Estimates, from a fitted model

# ML-estimated linear thermal expansion coefficient [10⁻⁶/K]; ML-estimated Debye temperature [kelvin]; ML-estimated highest phonon frequency [THz]
KAl2.97Ga0.03Se2O6F6 [P63mc]: 19.1, 402, 26.9
Ho0.94Tb0.06: 10.5, 185, 4.16
Pt0.84Ir0.16: 8.6, 246, 5.83
CsH2: 27.5, 151, 40.1
W0.95Mo0.05S2: 7.0, 258, 13.6
LiCo(SiO3)2: 8.9, 663, 32.1
V11Tl: 9.0, 382, 9.56
Cr0.1Zr0.9N0.73: 8.0, 519, 16.6
monoclinic P2S3O14 [Cc]: 23.5, 370, 44.7
Ta0.1Fe1.9C0.204N0.636: 15.7, 441, 23.0
La2Co14.6Ti2.4: 10.7, 311, 9.03
Na0.4Li0.6F: 33.2, 575, 11.1
V0.2Mo0.8: 6.1, 445, 8.48
In6As: 21.3, 143, 4.54
Ti6C2B: 8.0, 670, 22.9
Sm2SO6: 12.9, 398, 33.3
KYb(CrS4)2: 15.6, 244, 14.6
LuNO4: 14.7, 343, 40.7
KNd(SiO3)2: 12.2, 432, 31.5
FeRhPdZr: 11.1, 309, 6.99
Co2GeO5: 8.8, 525, 24.5
Rb3Ga13: 23.9, 261, 6.63
NaCa3SbBr3F7: 22.9, 242, 14.7
Sm2Tc2O7: 8.1, 462, 21.8
CrInRuSe6: 10.8, 218, 8.36
Ge7O4Te: 14.8, 249, 18.7
NaSrH3S3: 21.4, 269, 67.8
SrAgSb2: 17.8, 218, 4.79
Ca4Cr2Ge3Te13: 15.5, 183, 8.10
LiTbO2: 11.8, 426, 18.3
YSi13: 6.3, 527, 14.8
LaSbO4: 8.1, 384, 22.6